Estimated by a model fitted to DFT

{"compound": "wurtzite GaN", "space_group": "P63mc", "system": "As on N's site next to Se on N's site", "method": "surrogate HSE", "binding energy for Fermi energy at the valence band edge (isolated defects minus complex) [eV]": -0.12}
{"compound": "diamond cubic Si", "space_group": "#227", "system": "complex of In on a lattice site and K on a lattice site", "method": "ML-HSE", "binding energy for neutral defects (isolated defects minus complex) [eV]": 1.81}
{"compound": "cubic Y2O3", "space_group": "Ia-3", "system": "Se on O's site next to Zn on Y's site", "method": "ML-HSE", "binding energy for Fermi energy at the conduction band edge (isolated defects minus complex) [eV]": 1.09}
{"compound": "HfSiO4", "space_group": "#141", "system": "complex of substitutional Na on the Hf site and a C interstitial defect", "method": "ML-estimated HSE", "binding energy for (Na_Hf–C_i)′′′ from Na_Hf′′′ + C_i^{×} (isolated defects minus complex) [eV]": 0.85}